Machine-learning estimates for possibly hypothetical materials

ML-r²SCAN run on Hf3Mo9W4N24 [C2/m] finished: plasma frequency ωp = 1.28 eV
ML-r2SCAN+rVV10 with HSE06 band edges run on Tl (0001)/LiTaO3 (11−20) (lithium niobate structure) finished: electron barrier height = 0.88 eV